Calculated results with some random noise added

[approximate HSE06] monoclinic HfO2 (space group P21/c), Sn substituting for Hf next to interstitial N: +2/+1 level, VBM-referenced = 1.71 eV
[approximate HSE06] 4H-SiC, B_C substitutional defect paired with the F interstitial at nearest-neighbour distance: +2/+1 level, VBM-referenced = 0.66 eV